Neural-network predictions for materials that may not exist

1. ThAg2Sr2S5 (C2/m, monoclinic), (10-1) surface: ML-DFT-r2SCAN ionization energy 5.29 eV
2. VO5Sb (P21/c, monoclinic), (010) surface: ML-DFT-r2SCAN ionization energy 8.41 eV
3. Ag2SiS3 (Cmc21), (110) surface: ML-DFT-r2SCAN ionization energy 6.01 eV
4. SrSiSnO5 (Pnma, orthorhombic), (112) surface: ML-DFT-r2SCAN ionization energy 6.19 eV
5. Cu4BaSe3 (Pnma, orthorhombic), (101) surface: ML-DFT-r2SCAN ionization energy 3.99 eV
6. SnFe2Al2GeO8 (I-4, tetragonal), (100) surface: ML-DFT-r2SCAN ionization energy 4.60 eV
7. MoMg2O5 (C2/c, monoclinic), (110) surface: ML-DFT-r2SCAN ionization energy 7.15 eV
8. CaBPO5 (P21/c, monoclinic), (10-2) surface: ML-DFT-r2SCAN ionization energy 6.95 eV
9. Ca2TeI2 (R-3m), (0001) surface: ML-r2SCAN+rVV10 ionization energy 6.29 eV
10. SrNa2Ge (Pmmn, orthorhombic), (011) surface: ML-DFT-r2SCAN ionization energy 2.37 eV
11. SrRb4Cl6 (R-3c, rhombohedral), (01-12) surface: ML-r2SCAN+U ionization energy 6.23 eV
12. Y2VO8As (I-4m2, tetragonal), (100) surface: ML-DFT-r2SCAN ionization energy 7.62 eV
13. Y3Ge6SbTe12 (P-1, triclinic), (101) surface: ML-r2SCAN+rVV10 ionization energy 4.96 eV
14. As2S3 (P21/c), (010) surface: ML-r2SCAN+rVV10 ionization energy 6.00 eV
15. ordered Hg0.5Zn0.5O (P2/m, monoclinic), (11-2) surface: ML-DFT-r2SCAN ionization energy 5.78 eV
16. ZrLaSbO6 (Pna21, orthorhombic), (010) surface: ML-r2SCAN+U ionization energy 6.65 eV
17. GaV2KO7 (Fmmm, orthorhombic), (100) surface: ML-DFT-r2SCAN ionization energy 6.99 eV
18. Y2MnO5 (Pnma), (021) surface: ML-DFT-r2SCAN ionization energy 5.64 eV
19. CdSrSiO4 (Pnma, orthorhombic), (012) surface: ML-DFT-r2SCAN ionization energy 5.39 eV
20. Ga3CdAs3Te (P63mc, hexagonal), (20-21) surface: ML-DFT-r2SCAN ionization energy 5.23 eV
21. ordered Hg0.75Cd0.25O (C2, monoclinic), (001) surface: ML-r2SCAN+rVV10 ionization energy 5.82 eV
22. PrBi3Se6 (P21/m), (001) surface: ML-r2SCAN+rVV10 (remark: 4f levels left out) ionization energy 5.61 eV
23. PbAlMg2Cl6F5 (C2221, orthorhombic), (001) surface: ML-DFT-r2SCAN ionization energy 8.33 eV
24. Bi2Rb3CsO5 (Cm, monoclinic), (001) surface: ML-DFT-r2SCAN ionization energy 3.37 eV